Estimates for ideal, clean interfaces

Pm-3m TbZn(100) on F-43m BAs(100)
functional: ML-predicted r²SCAN+rVV10
remark: this method failed a lab check: work of separation
work of separation: 3.13 J/m²

Pm-3m TmTl(111) on R3m MoS2(0001)
functional: ML-predicted r²SCAN+rVV10
remark: this method failed a lab check: work of separation
work of separation: 1.53 J/m²